Machine-learning estimates for possibly hypothetical materials.

[ML-r²SCAN] ordered Mg0.5Zn0.5S (Pmn21): k²_max (thickness-shear mode) = 3.2 %
[ML-r2SCAN shifted to the HSE06 gap] CsNa2AlO3 (C2/m): photon energy at which the direct absorption coefficient reaches 10 μm⁻¹ = 6.06 eV